Machine-learning estimates, not calculations

ML-r2SCAN+rVV10 predicts that Pmc21 AlInN2(010) [wurtzite (10-10)] on F-43m BP(111)B has a work of separation of 2.93 J/m².

ML-r2SCAN+rVV10 predicts that tungsten disilicide (110) grown on lanthanum copper oxyselenide (100) (remark: this method failed a lab check: work of separation) has a work of separation of 1.41 J/m².

ML-r2SCAN+rVV10 predicts that iron monoboride (210) grown on tetragonal barium titanate (100) (remark: this method failed a lab check: work of separation) has a work of separation of 1.7 J/m².

ML-r2SCAN+rVV10 gives In₆WO₁₂(0001) grown on tungsten disulfide (0001) a work of separation of 0.35 J/m².

ML-r2SCAN+rVV10 gives tungsten disilicide (001) grown on Ca₄As₂O(001) (remark: this method failed a lab check: work of separation) a work of separation of 1.22 J/m².

ML-r2SCAN+rVV10 gives scandium monosilicide (001) grown on zirconium digermanide (001) a work of separation of 2.04 J/m².

ML-r2SCAN+rVV10 predicts that Zr₅Te₆(101̄0) grown on Ti₂AlN(0001) has a work of separation of 2.83 J/m².

ML-r2SCAN+rVV10 gives ScPt₃(111) grown on PdCoO₂(0001) a work of separation of 4.72 J/m².

ML-r2SCAN+rVV10 predicts that strontium orthotitanate (001) grown on thorium tetrachloride (001) has a work of separation of 0.89 J/m².

ML-r2SCAN+rVV10 gives indium tantalate (010) with an Al₃Sc(111) overlayer (remark: this method failed a lab check: a work of adhesion's change between two substrates) a work of separation of 2.02 J/m².

ML-r2SCAN+rVV10 predicts that dysprosium chloride (001) grown on iridium triarsenide (110) has a work of separation of 0.55 J/m².

ML-r2SCAN+rVV10 predicts that tantalum carbide (100) grown on ZrCoBi(100) (remark: this method failed a lab check: work of separation) has a work of separation of 2.2 J/m².

ML-r2SCAN+rVV10 gives terbium nitride (100) grown on rhombohedral lanthanum aluminate (011̄2) a work of separation of 1.17 J/m².

ML-r2SCAN+rVV10 gives lithium oxide (111) grown on potassium telluride (110) a work of separation of 0.28 J/m².

ML-r2SCAN+rVV10 predicts that sodium magnesium fluoride (001) grown on neodymium aluminate (101̄4) has a work of separation of 2.16 J/m².

ML-r2SCAN+rVV10 predicts that Pnnm PtO2(100) on Pnma Bi2S3(100) has a work of separation of 1.32 J/m².

ML-r2SCAN+rVV10 gives P63/mmc Os(10-10) on Fm-3m PbS(111) (remark: this method failed a lab check: work of separation) a work of separation of 1.04 J/m².

ML-r2SCAN+rVV10 gives SrHg(110) grown on magnesium aluminate (100) (remark: this method failed a lab check: work of separation) a work of separation of 1.77 J/m².

ML-r2SCAN+rVV10 predicts that zinc aluminum selenide (001) grown on praseodymium oxyselenide (011̄1) has a work of separation of 0.97 J/m².

ML-r2SCAN+rVV10 gives iron(110) grown on tin dioxide (110) (remark: this method failed a lab check: work of separation) a work of separation of 2.21 J/m².

ML-r2SCAN+rVV10 predicts that copper(111) grown on trinickel boride (010) has a work of separation of 4.21 J/m².

ML-r2SCAN+rVV10 gives I4/mcm Co2B(101) on Fm-3m Na2O(110) (remark: this method failed a lab check: work of separation) a work of separation of 1.62 J/m².

ML-r2SCAN+rVV10 predicts that PdCoO₂(011̄2) grown on lead selenide (110) (remark: this method failed a lab check: work of separation) has a work of separation of 1.14 J/m².

ML-r2SCAN+rVV10 gives hafnium(0001) grown on ruthenium aluminide (111) a work of separation of 5.61 J/m².